Estimates, from a fitted model

Table. ML-estimated highest phonon frequency [cm⁻¹].
Rb2KIn0.97Ce0.03Cl6 | 308
DyH9PtPb2O9 | 3015
AgTe0.95Se0.05NO5 | 1211
SrCuCO3F2 | 1529
YbGa3 | 216
Sr0.25Sb0.75O2 (P42/mnm) | 797
In0.1Al0.9N | 795
Bi0.008In0.2Pb0.392Sn0.4Te | 47.0
Al2MnCoO6 | 729
Ti3Co4F21 | 663
In5As2O12 | 929
Ni1.34Fe1.66O4 (Fd-3m) | 655
Ca3In4Co2P8 | 376
Nd2MnNiO6 | 642
ZnSe2Cl | 295
SiO1.5S0.5 | 1043